Rough figures, taken from calculations and perturbed at random

Crystal, System, Functional, "Energy lowering upon pairing, Si_Hf(-2) + Y_Hf(-1) → Si_Hf–Y_Hf(-3) [eV]"
polar orthorhombic HfO2, one Y atom in place of a host Hf atom as a nearest neighbour of the Si_Hf substitutional defect, approximate HSE06, 0.2